ML estimates for known or invented materials (not simulated directly)

compound  space group  theory  plasma frequency [eV]
CaAu6Sb2  C2/m  ML-DFT (r2SCAN)  4.48
La2Cr3RhGa4  No. 115  ML-DFT (r2SCAN)  2.29
NaMg3Mn2CuRh2O12  F-43m  ML-DFT (r2SCAN)  1.08
Sc6Ni2RhS3  No. 146  ML-DFT (r2SCAN)  2.07
Sr3Co7Ru2  No. 166  ML-DFT (r2SCAN)  2.46
Fe4Rh5Au  No. 123  ML-DFT (r2SCAN)  4.75
BaZn3Al2  No. 5  ML-DFT (r2SCAN)  3.50
Nb4MgN2  No. 63  ML-DFT (r2SCAN)  3.07
Hf2Cu3  Cc  ML-DFT (r2SCAN)  2.66
Ca3Cd3InAs5Pt5W  No. 186  ML-DFT (r2SCAN)  2.25
ZnNi5  No. 189  ML-DFT (r2SCAN)  5.35
W5Be4B4  No. 139  ML-DFT (r2SCAN)  3.84